In place of calculations or measurements, all entries below give a machine-learned model's estimate of what the named method would yield. Some random noise has been added.

Method: ML-estimated HSE06; property: interstitial binding energy (relative to the existing neutral cluster and a distant neutral interstitial, positive if bound); structure: the S2V cluster in germanium with an interstitial Al atom attached; value: 3.7 eV.
Evaluating the defect-defect binding energy for the nearest-neighbour configuration of Ta at an interstitial site and Te substituting for F in fluorite CaF2 (remark: all defects neutral) with ML-estimated HSE06 gives 5.4 eV.
When interstitial Mn in the first coordination shell of substitutional In on the Ga site in wurtzite GaN is treated with ML-estimated HSE06, the binding energy (drop in energy from two distant neutral defects to one neutral pair) is 0.99 eV.
The ML-estimated r2SCAN functional places the separation energy per unit area (after relaxation, impurity kept on the side that minimizes the energy) for the Cu(111)/ZrO2(101) (tetragonal zirconia structure) boundary decorated with 6.6 atoms/nm² of O (remark: not checked against measurements) at about 1.2 J/m2.
If ML-estimated r2SCAN is used for an interstitial Al atom where Mo meets Si(110) (remark: an idealized interface), the resulting segregation energy (dopant energy at the best interface site minus that inside the semiconductor) is about -3.0 eV.
Evaluating the pair binding strength (energy by which the neutral pair lies below its separate neutral constituents) for a defect pair in SiGe, ordered as zinc blende (the real alloy is random) with interstitial H next to P on the Si sublattice with ML-estimated HSE06 gives about 0.8 eV.
